# Approximate values from a learned model

We ran ML-DD-RSH-CAM on C on N's site in SrWON2 (space group P1) (remark: further charges may be stable) and found that its charge-state transition level (+/0) under the CBM is 1.4 eV.
We ran ML-r2SCAN+rVV10 on Sc₄SnSiTe₂ (space group I4̄m2) and found that its abs. cross section per particle volume (small sphere in water, 700–1350 nm) is 5.6 μm²/μm³.
We ran ML-r2SCAN and r2SCAN+rVV10 on MgIn₂Te₂S₂ (space group C2) and found that its lattice contribution to the permittivity ε_latt is 3.2.
We ran ML-r²SCAN on ZrO2Mn2In3 (space group Amm2) and found that its minimum unscreened plasma frequency is 1.5 eV.
We ran ML-r2SCAN shifted to the HSE06 gap on NpP₂BrO₈ (space group C2/c) and found that its α_dir(589 nm) is 4 per μm.
When CuCrF6 (space group R-3) is calculated with ML-r²SCAN, the me* along c is 5 mₑ.
We ran ML-r²SCAN on Mg2ZnNiRu3Au2 (space group R-3m) and found that its transport spin polarization is 28 %.
We ran ML-r2SCAN+rVV10 on Ba₃AlS₄Cl (space group Pnma) (at a temperature of 300 K) and found that its heat-capacity-weighted anharmonic phonon linewidth as a percentage of frequency is 3.5.
When La₄Mg₃Co (space group P4/mmm) is calculated with ML-r²SCAN, the visible transmittance T_vis at a film thickness of 10 nm is 26 %.
We ran ML-r²SCAN on PdTeO3 (space group C2/m) and found that its hole Fröhlich parameter αh is 1.9.
We ran ML-r2SCAN+rVV10 with HSE06 band edges on rhombohedral BiAlO₃(112̄0) grown on cubic GaAs(110) and found that its conduction band discontinuity ΔEc (positive if higher in BiAlO₃) is -0.4 eV.
When Ba10Cu15Ge8Sb12Ru5 (space group Pmmm) is calculated with ML-r²SCAN, the CIE 1976 lightness is 73.
We ran ML-r²SCAN on Mg₇Sb (space group Fm3̄m) and found that its 450 nm reflectance is 78 %.
When RaY₂Ni (space group I4̄m2) is calculated with ML-r²SCAN, the spin polarization at the Fermi level is 1 %.
When Ca2Cu3Ge (space group Fmmm) is calculated with ML-r²SCAN, the opaque-surface solar absorptance α_sol is 36 %.
When ZnBeTe₂ (space group Pmc2₁) is calculated with ML-r²SCAN, the me* (DOS) is 0.8 mₑ.
We ran ML-HSE06 + SOC on an Al₀.₅₆₂₅In₀.₄₃₇₅As/GaP heterostructure, pseudomorphic on GaAs(001) and found that its predicted band gap of In₀.₄₃₇₅Al₀.₅₆₂₅As is 1.7 eV.
We ran ML-r²SCAN on YMg₅Ir (space group Cmcm) and found that its longitudinal elastic wave velocity (vl) is 4.7 km s⁻¹.
We ran ML-r²SCAN on GdZn₂C₆ (space group P4/mmm) and found that its Im ε_inter at ħω = 1.25 eV is 7.
We ran ML-r²SCAN on Ti2MnGa3 (space group Immm) and found that its asymptotic Curie temperature is 219 K.
We ran ML-r2SCAN+rVV10 on Si₈GeAs₇ (space group Pma2) (at a temperature of 300 K) and found that its lattice thermal conductivity κl in the c direction is 5 W/mK.
We ran ML-r²SCAN on Ba₃Na₄Ca₃Pu₂S₁₂ (space group P2) (at a temperature of 300 K) and found that its wavenumber below which vibrational modes carry 50% of the heat current is 34 cm⁻¹.
We ran ML-r²SCAN on o-phosphorus(V) oxide and found that its largest longitudinal piezoelectric modulus d is 14 pC/N.
We ran ML-r²SCAN on Hf₄Rh (space group I4/m) and found that its position of the reflectivity dip is 470 nm.